Estimates from a network trained on simulations for possibly hypothetical materials.

## cubic Zn26GeS27 [F-43m, no. 216]
ML-r2SCAN and HSE06 results
largest longitudinal g: 17 mV m/N